| Crystal | Functional | Remark | Energy of formation per atom [eV/atom] |
|---|---|---|---|
| a-Ge$_{14}$Si$_{11}$Te$_{68}$Se$_{7}$ (at.%) | ML-r²SCAN+D3 | a learned potential made the glass | 0.03 |
| a-La$_{2}$O$_{3}$–SiO$_{2}$–Al$_{2}$O$_{3}$–Ta$_{2}$O$_{5}$ (33.3 mol% La$_{2}$O$_{3}$, 55.1 mol% SiO$_{2}$, 9.4 mol% Al$_{2}$O$_{3}$, 2.2 mol% Ta$_{2}$O$_{5}$) | ML-r2SCAN | a learned potential made the glass | -3.38 |
| a-SiO$_{2}$–TiO$_{2}$–MgO (61 mol% SiO$_{2}$, 31 mol% TiO$_{2}$, 8 mol% MgO) | ML-r2SCAN | a learned potential made the glass | -2.95 |
| a-Al$_{2}$O$_{3}$–La$_{2}$O$_{3}$–SiO$_{2}$ (38.8 mol% Al$_{2}$O$_{3}$, 33.6 mol% La$_{2}$O$_{3}$, 27.6 mol% SiO$_{2}$) | ML-r2SCAN | a learned potential made the glass | -3.37 |
| a-Al$_{2}$O$_{3}$–Ta$_{2}$O$_{5}$ (59 mol% Al$_{2}$O$_{3}$, 41 mol% Ta$_{2}$O$_{5}$) | ML-r2SCAN | a learned potential made the glass | -3.04 |
| a-Ga$_{0.78}$Al$_{0.18}$Y$_{0.04}$O$_{1.23}$N$_{0.18}$ | ML-r2SCAN | a learned potential made the glass | -2.24 |
| a-Si$_{0.5}$Al$_{0.26}$Sc$_{0.19}$La$_{0.05}$O$_{1.48}$N$_{0.18}$ | ML-r2SCAN | a learned potential made the glass | -2.92 |
| a-SiO$_{2}$–Ta$_{2}$O$_{5}$–Al$_{2}$O$_{3}$–MgO (51.1 mol% SiO$_{2}$, 23.4 mol% Ta$_{2}$O$_{5}$, 18.4 mol% Al$_{2}$O$_{3}$, 7.1 mol% MgO) | ML-r2SCAN | a learned potential made the glass | -2.97 |
| a-Si$_{7}$As$_{21}$Sb$_{14}$Te$_{47}$Se$_{11}$ (at.%) | ML-r²SCAN+D3 | a learned potential made the glass | 0.02 |
| amorphous Al54Ta39Si7 oxide | ML-r2SCAN | a learned potential made the glass | -3.02 |
| a-Ta$_{2}$O$_{5}$–SiO$_{2}$–Al$_{2}$O$_{3}$ (32.8 mol% Ta$_{2}$O$_{5}$, 50.7 mol% SiO$_{2}$, 16.4 mol% Al$_{2}$O$_{3}$) | ML-r2SCAN | a learned potential made the glass | -2.96 |
| a-Si$_{28}$Sb$_{8}$Te$_{20}$Se$_{44}$ (at.%) | ML-r²SCAN+D3 | a learned potential made the glass | -0.25 |